A fitted model's guesses for known or invented materials

ML-r2SCAN gives FeCoGa [I4mm] a magnetisation of 1.339 T.
ML-r2SCAN predicts that Sc3NbMn5 [R-3m] has a magnetisation of 0.335 T.